ML estimates for real and hypothetical materials (not calculations):

Calculations on the interface between RuAl (110) and Nb2O5 (111) with ML-r²SCAN+rVV10 with HSE06 band edges yield an n-type Schottky barrier height of 0.55 eV.
Calculations on a (211) slab of La5TlSe8 (I-4) (from the bulk band edges) with ML-r²SCAN+rVV10 yield an E_vac − E_VBM of 4.88 eV.
With ML-r²SCAN+rVV10, we obtain for C5H5ClN2 (P21/c) a shear modulus of 5.3 GPa.
With ML-HSE06, we obtain for MgBa2TeO6 (Fm-3m) an electronic dielectric constant of 3.62.
Calculations on the amorphous ZrO2/Mg3Mo interface with ML-r²SCAN (remark: a learned potential made the glass) yield an unrelaxed Wad of 2.02 J/m^2.
Calculations on a (211) slab of zirconium monotelluride (ZrTe) (Pm-3m) with ML-r²SCAN yield a surface energy γ of 0.35 J/m^2.
Calculations on a film of NbO (110) (Pm-3m) on GaP (100) (F-43m) with ML-r²SCAN+rVV10 with HSE06 band edges (remark: this method failed a lab check) yield an n-type Schottky barrier height of 1.24 eV.
Calculations on a (112) slab of GaIr4Nb5 (P4/mmm) with ML-r²SCAN yield a vacuum work function of 4.16 eV.
With ML-HSE06 + spin-orbit coupling, we obtain for an Al0.5In0.5As/Al0.0625Ga0.9375As0.4375Sb0.5625 heterostructure, strained to InP (001) (remark: this method failed a lab check) a valence band offset (In0.5Al0.5As relative to Al0.0625Ga0.9375As0.4375Sb0.5625) of -0.71 eV.
With ML-r²SCAN, we obtain for PtSm2SrO5 (P4/mbm) (temperature: 300) a direction-averaged phonon thermal conductivity of the isotopically pure crystal at 300 K from the Boltzmann transport equation with r2SCAN of 2.67 W/m-K.
Calculations on monolayer SnSe on Tl(0001) with ML-r²SCAN+rVV10 with HSE06 band edges (remark: this method failed a lab check) yield an n-type Schottky barrier height of 0.46 eV.
With ML-r²SCAN on a learned potential's paths, we obtain for Ga vacancy (V_Ga) diffusion in Ga3PdMg (Cmcm) (path: the easiest) an Em of 0.42 eV.
Calculations on the Ca2SiO4 (010) (Pnma)/AlInP2 (112) (P-4m2) [zincblende (110)] interface with ML-r²SCAN+rVV10 (remark: this method failed a lab check) yield a W_sep of 1.15 J/m^2.
Calculations on NaGd3Cr2O8(OH)6 (R-3m) with ML-r²SCAN yield an electronic dielectric constant of 3.46.
With ML-r²SCAN, we obtain for GaNi2P2 (I4/mmm) an electrical resistivity at 300 K of 20.8 μΩ-cm.
Calculations on Ge at infinite dilution in titanium (Ti) (P6/mmm) with ML-r²SCAN yield an enthalpy of solution from the pure element of -1.34 eV.